A fitted model's guesses for materials that may not exist (not first-principles results).

Within ML-r²SCAN+rVV10, a pyrite-type PdAs2(100)/trigonal PtSe2(0001) stack (remark: this method failed a lab check) is found to have a work of separation W_sep of 0.49 J m-2.

Within ML-r²SCAN+rVV10, a hexagonal Co(0001)/tetragonal TlInSe2(100) stack (remark: this method failed a lab check) is found to have a work of separation W_sep of 1.31 J m-2.

a NaCl-type NaI(100)/orthorhombic TlAgTe(101) stack was studied in ML-r²SCAN+rVV10 (remark: this method failed a lab check), where its work of separation W_sep equals 0.32 J m-2.

an antifluorite Na2O(111)/cubic La2O3(110) stack was studied in ML-r²SCAN+rVV10 (remark: this method failed a lab check), where its work of separation W_sep equals 0.89 J m-2.

a cubic CdSe(110)/tetragonal Bi2O2Te(103) stack was studied in ML-r²SCAN+rVV10 (remark: this method failed a lab check), where its work of separation W_sep equals 0.57 J m-2.

Within ML-r²SCAN+rVV10, Pmc21 InGaN2(100) [wurtzite (11-20)] on I-42m Cu2CdSiTe4(110) (remark: this method failed a lab check) is found to have a work of separation W_sep of 0.96 J m-2.

Within ML-r²SCAN+rVV10, P63/mmc Ta2GaC(0001) on Pbcn BiPO4(010), fit 2 (remark: this method failed a lab check) is found to have a work of separation W_sep of 2.10 J m-2.

Pm-3m AuZn(111) on C2/m In2Ge2O7(110) was studied in ML-r²SCAN+rVV10 (remark: this method failed a lab check), where its work of separation W_sep equals 1.24 J m-2.